Machine-learning estimates for possibly hypothetical materials (not calculations):

ML-HSE06 with spin–orbit coupling gives In0.1875Ga0.8125N/Al0.1875Ga0.8125N on GaN(0001) (remark: this method failed a lab check) a CBM of Al<sub>0.1875</sub>Ga<sub>0.8125</sub>N relative to In<sub>0.1875</sub>Ga<sub>0.8125</sub>N of 0.75 eV. ML-HSE06 with spin–orbit coupling predicts that the In<sub>0.125</sub>Ga<sub>0.875</sub>As<sub>0.8125</sub>Sb<sub>0.1875</sub>/In<sub>0.25</sub>Ga<sub>0.75</sub>As heterojunction on a (110) Al<sub>0.9375</sub>Ga<sub>0.0625</sub>P substrate (remark: this method failed a lab check) has a CBM of In<sub>0.25</sub>Ga<sub>0.75</sub>As relative to In<sub>0.125</sub>Ga<sub>0.875</sub>As<sub>0.8125</sub>Sb<sub>0.1875</sub> of -0.02 eV. ML-HSE06 with spin–orbit coupling predicts that the Al<sub>0.6875</sub>Ga<sub>0.3125</sub>P<sub>0.625</sub>Sb<sub>0.375</sub>/gallium arsenide heterojunction on a (110) GaAs substrate (remark: this method failed a lab check) has a CBM of GaAs relative to Al<sub>0.6875</sub>Ga<sub>0.3125</sub>P<sub>0.625</sub>Sb<sub>0.375</sub> of -0.01 eV. ML-HSE06 with spin–orbit coupling predicts that the zinc telluride/In<sub>0.3125</sub>Al<sub>0.6875</sub>As<sub>0.75</sub>Sb<sub>0.25</sub> heterojunction on a (001) CdSe<sub>0.8125</sub>Te<sub>0.1875</sub> substrate (remark: this method failed a lab check) has a CBM of In<sub>0.3125</sub>Al<sub>0.6875</sub>As<sub>0.75</sub>Sb<sub>0.25</sub> relative to ZnTe of -0.62 eV. ML-HSE06 with spin–orbit coupling gives the In<sub>0.0625</sub>Ga<sub>0.9375</sub>P<sub>0.3125</sub>Sb<sub>0.6875</sub>/In<sub>0.1875</sub>Al<sub>0.0625</sub>Ga<sub>0.75</sub>As<sub>0.5</sub>P<sub>0.5</sub> heterojunction on a (001) InP substrate (remark: this method failed a lab check) a CBM of In<sub>0.1875</sub>Al<sub>0.0625</sub>Ga<sub>0.75</sub>As<sub>0.5</sub>P<sub>0.5</sub> relative to In<sub>0.0625</sub>Ga<sub>0.9375</sub>P<sub>0.3125</sub>Sb<sub>0.6875</sub> of -0.25 eV. ML-HSE06 with spin–orbit coupling predicts that the In<sub>0.9375</sub>Ga<sub>0.0625</sub>As<sub>0.875</sub>Sb<sub>0.125</sub>/In<sub>0.25</sub>Al<sub>0.75</sub>As<sub>0.125</sub>Sb<sub>0.875</sub> heterojunction on a (001) InAs substrate (remark: this method failed a lab check) has a CBM of In<sub>0.25</sub>Al<sub>0.75</sub>As<sub>0.125</sub>Sb<sub>0.875</sub> relative to In<sub>0.9375</sub>Ga<sub>0.0625</sub>As<sub>0.875</sub>Sb<sub>0.125</sub> of 1.38 eV. ML-HSE06 with spin–orbit coupling predicts that the zinc selenide/Al<sub>0.875</sub>Ga<sub>0.125</sub>As<sub>0.1875</sub>P<sub>0.8125</sub> heterojunction on a (110) GaAs substrate (remark: this method failed a lab check) has a CBM of Al<sub>0.875</sub>Ga<sub>0.125</sub>As<sub>0.1875</sub>P<sub>0.8125</sub> relative to ZnSe of -0.02 eV. ML-HSE06 with spin–orbit coupling gives the indium arsenide/Zn<sub>0.5625</sub>Cd<sub>0.3125</sub>Mg<sub>0.125</sub>S<sub>0.3125</sub>Se<sub>0.4375</sub>Te<sub>0.25</sub> heterojunction on a (110) GaSb substrate (remark: this method failed a lab check) a CBM of Zn<sub>0.5625</sub>Cd<sub>0.3125</sub>Mg<sub>0.125</sub>S<sub>0.3125</sub>Se<sub>0.4375</sub>Te<sub>0.25</sub> relative to InAs of 0.54 eV. ML-HSE06 with spin–orbit coupling predicts that the gallium arsenide/gallium arsenide heterojunction on a (110) Ge substrate (remark: this method failed a lab check) has a CBM of the second layer relative to the first layer of 0.00 eV. ML-HSE06 with spin–orbit coupling gives the gallium antimonide/In<sub>0.1875</sub>Al<sub>0.8125</sub>As<sub>0.6875</sub>Sb<sub>0.3125</sub> heterojunction on a (001) AlAs<sub>0.4375</sub>Sb<sub>0.5625</sub> substrate (remark: this method failed a lab check) a CBM of In<sub>0.1875</sub>Al<sub>0.8125</sub>As<sub>0.6875</sub>Sb<sub>0.3125</sub> relative to GaSb of 0.03 eV. ML-HSE06 with spin–orbit coupling predicts that Zn0.125Mg0.875S0.8125Te0.1875/Zn0.75Mg0.25S0.375Se0.625 on InP(001) (remark: this method failed a lab check) has a CBM of Zn<sub>0.75</sub>Mg<sub>0.25</sub>S<sub>0.375</sub>Se<sub>0.625</sub> relative to Zn<sub>0.125</sub>Mg<sub>0.875</sub>S<sub>0.8125</sub>Te<sub>0.1875</sub> of -0.43 eV. ML-HSE06 with spin–orbit coupling gives the In<sub>0.3125</sub>Ga<sub>0.6875</sub>Sb/In<sub>0.5</sub>Ga<sub>0.5</sub>Sb heterojunction on a (110) InAs substrate (remark: this method failed a lab check) a CBM of In<sub>0.5</sub>Ga<sub>0.5</sub>Sb relative to In<sub>0.3125</sub>Ga<sub>0.6875</sub>Sb of -0.01 eV. ML-HSE06 with spin–orbit coupling gives Cd0.375Mg0.625Te/Cd0.875Mg0.125Te on CdTe(001) (remark: this method failed a lab check) a CBM of Cd<sub>0.875</sub>Mg<sub>0.125</sub>Te relative to Cd<sub>0.375</sub>Mg<sub>0.625</sub>Te of -0.48 eV. ML-HSE06 with spin–orbit coupling gives the Al<sub>0.1875</sub>Ga<sub>0.8125</sub>As/In<sub>0.25</sub>Al<sub>0.75</sub>As<sub>0.9375</sub>P<sub>0.0625</sub> heterojunction on a (001) GaAs substrate (remark: this method failed a lab check) a CBM of In<sub>0.25</sub>Al<sub>0.75</sub>As<sub>0.9375</sub>P<sub>0.0625</sub> relative to Al<sub>0.1875</sub>Ga<sub>0.8125</sub>As of 0.03 eV. ML-HSE06 with spin–orbit coupling gives the gallium arsenide/Hg<sub>0.125</sub>Mg<sub>0.875</sub>S heterojunction on a (001) ZnSe<sub>0.9375</sub>Te<sub>0.0625</sub> substrate (remark: this method failed a lab check) a CBM of Hg<sub>0.125</sub>Mg<sub>0.875</sub>S relative to GaAs of 0.07 eV. ML-HSE06 with spin–orbit coupling gives the GaAs<sub>0.5</sub>P<sub>0.5</sub>/zinc selenide heterojunction on a (001) In<sub>0.125</sub>Al<sub>0.875</sub>As substrate (remark: this method failed a lab check) a CBM of ZnSe relative to GaAs<sub>0.5</sub>P<sub>0.5</sub> of -0.11 eV. ML-HSE06 with spin–orbit coupling predicts that the gallium phosphide/In<sub>0.25</sub>Ga<sub>0.75</sub>As<sub>0.4375</sub>P<sub>0.5625</sub> heterojunction on a (001) GaAs<sub>0.8125</sub>Sb<sub>0.1875</sub> substrate (remark: this method failed a lab check) has a CBM of In<sub>0.25</sub>Ga<sub>0.75</sub>As<sub>0.4375</sub>P<sub>0.5625</sub> relative to GaP of 0.06 eV. ML-HSE06 with spin–orbit coupling gives the Zn<sub>0.375</sub>Cd<sub>0.3125</sub>Mg<sub>0.3125</sub>Se/indium arsenide heterojunction on a (001) GaSb substrate (remark: this method failed a lab check) a CBM of InAs relative to Zn<sub>0.375</sub>Cd<sub>0.3125</sub>Mg<sub>0.3125</sub>Se of -0.77 eV. ML-HSE06 with spin–orbit coupling predicts that the InAs<sub>0.9375</sub>Sb<sub>0.0625</sub>/In<sub>0.375</sub>Al<sub>0.625</sub>As heterojunction on a (001) GaAs substrate (remark: this method failed a lab check) has a CBM of In<sub>0.375</sub>Al<sub>0.625</sub>As relative to InAs<sub>0.9375</sub>Sb<sub>0.0625</sub> of 0.89 eV. ML-HSE06 with spin–orbit coupling gives In0.75Al0.25P0.8125Sb0.1875/In0.6875Al0.1875Ga0.125P on AlAs0.1875Sb0.8125(001) (remark: this method failed a lab check) a CBM of In<sub>0.6875</sub>Al<sub>0.1875</sub>Ga<sub>0.125</sub>P relative to In<sub>0.75</sub>Al<sub>0.25</sub>P<sub>0.8125</sub>Sb<sub>0.1875</sub> of 0.00 eV. ML-HSE06 with spin–orbit coupling gives In0.1875Al0.125Ga0.6875As/In0.8125Ga0.1875As0.1875P0.8125 on InP(001) (remark: this method failed a lab check) a CBM of In<sub>0.8125</sub>Ga<sub>0.1875</sub>As<sub>0.1875</sub>P<sub>0.8125</sub> relative to In<sub>0.1875</sub>Al<sub>0.125</sub>Ga<sub>0.6875</sub>As of 0.03 eV. ML-HSE06 with spin–orbit coupling predicts that the Zn<sub>0.8125</sub>Mg<sub>0.1875</sub>S<sub>0.1875</sub>Se<sub>0.8125</sub>/Hg<sub>0.125</sub>Mg<sub>0.875</sub>S heterojunction on a (110) Ge substrate (remark: this method failed a lab check) has a CBM of Hg<sub>0.125</sub>Mg<sub>0.875</sub>S relative to Zn<sub>0.8125</sub>Mg<sub>0.1875</sub>S<sub>0.1875</sub>Se<sub>0.8125</sub> of -0.07 eV. ML-HSE06 with spin–orbit coupling predicts that the In<sub>0.5625</sub>Al<sub>0.4375</sub>As<sub>0.375</sub>P<sub>0.625</sub>/gallium arsenide heterojunction on a (001) AlP<sub>0.625</sub>Sb<sub>0.375</sub> substrate (remark: this method failed a lab check) has a CBM of GaAs relative to In<sub>0.5625</sub>Al<sub>0.4375</sub>As<sub>0.375</sub>P<sub>0.625</sub> of -0.34 eV. ML-HSE06 with spin–orbit coupling gives the Al<sub>0.125</sub>Ga<sub>0.875</sub>As<sub>0.5625</sub>Sb<sub>0.4375</sub>/MgS<sub>0.1875</sub>Se<sub>0.8125</sub> heterojunction on a (001) InP substrate (remark: this method failed a lab check) a CBM of MgS<sub>0.1875</sub>Se<sub>0.8125</sub> relative to Al<sub>0.125</sub>Ga<sub>0.875</sub>As<sub>0.5625</sub>Sb<sub>0.4375</sub> of 0.40 eV. ML-HSE06 with spin–orbit coupling predicts that the Si<sub>0.375</sub>Ge<sub>0.625</sub>/Si<sub>0.5</sub>Ge<sub>0.5</sub> heterojunction on a (110) Ge substrate (remark: this method failed a lab check) has a CBM of Si<sub>0.5</sub>Ge<sub>0.5</sub> relative to Si<sub>0.375</sub>Ge<sub>0.625</sub> of -0.07 eV. ML-HSE06 with spin–orbit coupling gives Si0.625Ge0.375/Si0.46875Ge0.53125 on Ge0.9Sn0.1(001) (remark: this method failed a lab check) a CBM of Si<sub>0.46875</sub>Ge<sub>0.53125</sub> relative to Si<sub>0.625</sub>Ge<sub>0.375</sub> of 0.13 eV. ML-HSE06 with spin–orbit coupling gives In0.0625Al0.4375Ga0.5N/In0.1875Al0.125Ga0.6875N on InP(10−10) (remark: this method failed a lab check) a CBM of In<sub>0.1875</sub>Al<sub>0.125</sub>Ga<sub>0.6875</sub>N relative to In<sub>0.0625</sub>Al<sub>0.4375</sub>Ga<sub>0.5</sub>N of -0.47 eV. ML-HSE06 with spin–orbit coupling predicts that the In<sub>0.75</sub>Ga<sub>0.25</sub>As/In<sub>0.875</sub>Al<sub>0.125</sub>As heterojunction on a (001) InAs substrate (remark: this method failed a lab check) has a CBM of In<sub>0.875</sub>Al<sub>0.125</sub>As relative to In<sub>0.75</sub>Ga<sub>0.25</sub>As of 0.16 eV. ML-HSE06 with spin–orbit coupling predicts that the Al<sub>0.5625</sub>Ga<sub>0.4375</sub>As<sub>0.1875</sub>P<sub>0.8125</sub>/gallium phosphide heterojunction on a (110) GaAs substrate (remark: this method failed a lab check) has a CBM of GaP relative to Al<sub>0.5625</sub>Ga<sub>0.4375</sub>As<sub>0.1875</sub>P<sub>0.8125</sub> of 0.04 eV. ML-HSE06 with spin–orbit coupling predicts that the Zn<sub>0.875</sub>Cd<sub>0.125</sub>Se<sub>0.0625</sub>Te<sub>0.9375</sub>/Zn<sub>0.5</sub>Mg<sub>0.5</sub>S<sub>0.25</sub>Te<sub>0.75</sub> heterojunction on a (110) GaSb substrate (remark: this method failed a lab check) has a CBM of Zn<sub>0.5</sub>Mg<sub>0.5</sub>S<sub>0.25</sub>Te<sub>0.75</sub> relative to Zn<sub>0.875</sub>Cd<sub>0.125</sub>Se<sub>0.0625</sub>Te<sub>0.9375</sub> of -0.09 eV. ML-HSE06 with spin–orbit coupling gives the Ge<sub>0.9375</sub>Sn<sub>0.0625</sub>/In<sub>0.4375</sub>Al<sub>0.1875</sub>Ga<sub>0.375</sub>As heterojunction on a (001) InP substrate (remark: this method failed a lab check) a CBM of In<sub>0.4375</sub>Al<sub>0.1875</sub>Ga<sub>0.375</sub>As relative to Ge<sub>0.9375</sub>Sn<sub>0.0625</sub> of 0.14 eV. ML-HSE06 with spin–orbit coupling predicts that the In<sub>0.3125</sub>Ga<sub>0.6875</sub>As/aluminum phosphide heterojunction on a (001) AlAs<sub>0.9375</sub>P<sub>0.0625</sub> substrate (remark: this method failed a lab check) has a CBM of AlP relative to In<sub>0.3125</sub>Ga<sub>0.6875</sub>As of -0.03 eV.